Estimated by a model fitted to DFT

crystal	space group	case	method	remark	result
zinc-blende GaAs	F-43m	Si on Ga's site next to interstitial vanadium (V, which isn't a vacancy)	ML-estimated HSE	shallow levels aren't counted	(+/0) thermodynamic transition level above the valence band edge 1.22 eV
bixbyite In2O3	-	W at a site normally held by In directly beside the Cl-on-O substitution	ML-predicted HSE06	-	binding energy of the pair in charge state +3 -0.99 eV
monoclinic HfO2	P21/c	Ta on Hf's site next to interstitial Fe	estimated HSE06	shallow levels aren't counted	ε(+3/+2) above the valence band maximum 2.18 eV
zinc-blende CdTe	-	Be on Cd's site next to Mn on Cd's site	surrogate HSE06	-	charge-conserving binding energy for Be_Cd(0) + Mn_Cd(0) → Be_Cd–Mn_Cd(0) 0.08 eV
3C-SiC	F-43m	nearest-neighbor pair of an extra, interstitial Na atom and Lu replacing a C atom	ML-predicted HSE06	-	binding energy (positive if they attract) (Lu_C(+1) + Na_i(+1) → Lu_C–Na_i(+2)) 0.32 eV
rhombohedral perovskite LaAlO3	-	P on the Al site beside substitutional Li on the La sublattice	ML-predicted HSE06	shallow levels aren't counted	energy of the +2/+1 transition above the valence band top 0.39 eV
fcc Rh	-	Nb_Rh bound to a nearest-neighbour Rh vacancy	ML-predicted r2SCAN	-	long-range migration barrier 1.8 eV
tetragonal SrTiO3	I4/mcm	nearest-neighbor pair of a missing strontium atom and hafnium replacing a strontium atom	ML-estimated HSE06	-	neutral-state association energy 5.6 eV
β-Si3N4	-	C(N) diffusing via V(N), q = +2	surrogate r2SCAN	-	migration barrier 3.91 eV
bixbyite Sc2O3	-	Mn_Sc-Zr_Sc complex	surrogate HSE06	-	neutral binding energy 2.75 eV
zinc-blende BAs	-	interstitial nickel beside titanium substituting for boron	surrogate HSE06	shallow levels aren't counted	transition level above valence band (+1/0) 0.96 eV
zinc-blende ZnSe	-	nearest-neighbour pair of F on the Se sublattice and interstitial O	estimated HSE06	-	Fermi-level-dependent binding energy at the valence band's top 0.57 eV